Calculated results with some random noise added

compound	space group	system	method	complex binding energy (> 0 is attractive) for (Li_{Ga}–Zn_{Ga}) (q = -2) formed from Li_{Ga} (q = -1) + Zn_{Ga} (q = -1) [eV]
wurtzite gallium mononitride	P63mc	complex formed by a Li dopant on a Ga site and a Zn dopant on a Ga site	approximate HSE06	-0.2